Approximate values from a learned model for real and hypothetical materials (not calculations).

Calculations on a neutral As vacancy defect in orthorhombic Ag2 As4 Ge1 K2 (No. 70) (in the arsenic-rich limit) with ML-r2SCAN+rVV10 yield an E<sub>form</sub> of 1.4 eV.
Calculations on a neutral La vacancy defect in tetragonal K11 La25 Nb13 O15 (No. 115) (in the lanthanum-rich limit) with ML-DFT-r2SCAN yield an E<sub>form</sub> of 1.4 eV.
Calculations on a neutral Se vacancy in Ca4Zn2As2Se3 (P-3m1) (Se-rich) with ML-r2SCAN+rVV10 yield an E<sub>form</sub> of 5.2 eV.
With ML-DFT-r2SCAN, we obtain for a neutral Sr vacancy in SrAg2V4S12 (P4/nbm) (Sr-rich) an E<sub>form</sub> of 6.7 eV.